At the ML-r2SCAN and r2SCAN+rVV10 level, Sn2TeO5 (P21/c) shows an εs of 15.5.
According to ML-r2SCAN+rVV10, InGaN2(100) [wurtzite (11-20)] on a RbTbSe2(0001) substrate (remark: this method failed a lab check) has a work of interfacial separation of 0.36 J/m².